| Crystal | Theory | Result |
|---|---|---|
| MoP on Si(111) | ML-r2SCAN meta-GGA | interface energy E_int 1.27 J/m^2 |
| Cu host with Hf solute at T = 700 K | ML-r2SCAN meta-GGA | grain boundary segregation free energy -0.84 eV |